ML estimates for possibly hypothetical materials (not first-principles results)

We ran ML-r²SCAN+rVV10 on bilayer NbCrSe5 (remark: this method failed a lab check) and found that its reversible work of separation per unit interface area is 0.41 J m-2.
We ran ML-r²SCAN+rVV10 on the La$_2$TeI$_2$ homobilayer (remark: this method failed a lab check) and found that its reversible work of separation per unit interface area is 0.21 J m-2.
When bilayer TaFeTe2 is calculated with ML-r²SCAN+rVV10 (remark: this method failed a lab check), the reversible work of separation per unit interface area is 0.36 J m-2.
When bilayer Co2Se5 is calculated with ML-r²SCAN+rVV10 (remark: this method failed a lab check), the reversible work of separation per unit interface area is 0.62 J m-2.
We ran ML-r²SCAN+rVV10 on the PbBi$_2$Te$_2$S$_2$ homobilayer (remark: this method failed a lab check) and found that its reversible work of separation per unit interface area is 0.29 J m-2.
We ran ML-r²SCAN+rVV10 on the Bi$_2$SeS$_2$ homobilayer (remark: this method failed a lab check) and found that its reversible work of separation per unit interface area is 0.27 J m-2.
When the ZrTe$_2$ homobilayer is calculated with ML-r²SCAN+rVV10 (remark: this method failed a lab check), the reversible work of separation per unit interface area is 0.32 J m-2.
When bilayer MnAsSe3 is calculated with ML-r²SCAN+rVV10 (remark: this method failed a lab check), the reversible work of separation per unit interface area is 0.29 J m-2.
When the NbTa$_2$Br$_2$ homobilayer is calculated with ML-r²SCAN+rVV10 (remark: this method failed a lab check), the reversible work of separation per unit interface area is 0.33 J m-2.
We ran ML-r²SCAN+rVV10 on bilayer NiTe (remark: this method failed a lab check) and found that its reversible work of separation per unit interface area is 0.61 J m-2.
When the Mn$_2$Ga$_2$S$_5$ homobilayer is calculated with ML-r²SCAN+rVV10 (remark: this method failed a lab check), the reversible work of separation per unit interface area is 0.27 J m-2.
We ran ML-r²SCAN+rVV10 on the CsHg$_5$Cl$_{11}$ homobilayer (remark: this method failed a lab check) and found that its reversible work of separation per unit interface area is 0.38 J m-2.
When bilayer Mg$_3$Ge$_2$O$_5$(OH)$_4$ (space group 185) is calculated with ML-r²SCAN+rVV10 (remark: this method failed a lab check), the reversible work of separation per unit interface area is 0.35 J m-2.
When bilayer Th2SiTe4 is calculated with ML-r²SCAN+rVV10 (remark: this method failed a lab check), the reversible work of separation per unit interface area is 0.29 J m-2.
We ran ML-r²SCAN+rVV10 on the PdAsSe homobilayer (remark: this method failed a lab check) and found that its reversible work of separation per unit interface area is 0.46 J m-2.
We ran ML-r²SCAN+rVV10 on the FeTe$_2$ homobilayer (remark: this method failed a lab check) and found that its reversible work of separation per unit interface area is 0.45 J m-2.
We ran ML-r²SCAN+rVV10 on the Sr$_2$NiO$_2$Br$_2$ homobilayer (remark: this method failed a lab check) and found that its reversible work of separation per unit interface area is 0.31 J m-2.
We ran ML-r²SCAN+rVV10 on the CuBr$_2$ homobilayer (remark: this method failed a lab check) and found that its reversible work of separation per unit interface area is 0.22 J m-2.
When the HgCu$_3$Cl$_2$(OH)$_6$ homobilayer is calculated with ML-r²SCAN+rVV10 (remark: this method failed a lab check), the reversible work of separation per unit interface area is 0.72 J m-2.
When the SbS$_2$ homobilayer is calculated with ML-r²SCAN+rVV10 (remark: this method failed a lab check), the reversible work of separation per unit interface area is 0.32 J m-2.
We ran ML-r²SCAN+rVV10 on the PdAsS homobilayer (remark: this method failed a lab check) and found that its reversible work of separation per unit interface area is 0.46 J m-2.
We ran ML-r²SCAN+rVV10 on the TiSe homobilayer (remark: this method failed a lab check) and found that its reversible work of separation per unit interface area is 0.44 J m-2.
We ran ML-r²SCAN+rVV10 on bilayer AsI3 (remark: this method failed a lab check) and found that its reversible work of separation per unit interface area is 0.21 J m-2.
When bilayer LuOBr is calculated with ML-r²SCAN+rVV10 (remark: this method failed a lab check), the reversible work of separation per unit interface area is 0.27 J m-2.
We ran ML-r²SCAN+rVV10 on the As$_2$O$_3$ homobilayer (remark: this method failed a lab check) and found that its reversible work of separation per unit interface area is 0.28 J m-2.
We ran ML-r²SCAN+rVV10 on bilayer GeTe2Cl2 (remark: this method failed a lab check) and found that its reversible work of separation per unit interface area is 0.24 J m-2.
We ran ML-r²SCAN+rVV10 on the Nb$_3$PI$_7$ homobilayer (remark: this method failed a lab check) and found that its reversible work of separation per unit interface area is 0.26 J m-2.
We ran ML-r²SCAN+rVV10 on the Rh$_2$Te$_3$ homobilayer (remark: this method failed a lab check) and found that its reversible work of separation per unit interface area is 0.67 J m-2.
We ran ML-r²SCAN+rVV10 on the LaHBr$_2$ homobilayer (remark: this method failed a lab check) and found that its reversible work of separation per unit interface area is 0.21 J m-2.
When the CoGa$_2$S$_4$ homobilayer is calculated with ML-r²SCAN+rVV10 (remark: this method failed a lab check), the reversible work of separation per unit interface area is 0.28 J m-2.
We ran ML-r²SCAN+rVV10 on the V$_2$GeSe$_4$ homobilayer (remark: this method failed a lab check) and found that its reversible work of separation per unit interface area is 0.33 J m-2.
We ran ML-r²SCAN+rVV10 on the Nb$_2$AgSe$_4$ homobilayer (remark: this method failed a lab check) and found that its reversible work of separation per unit interface area is 0.41 J m-2.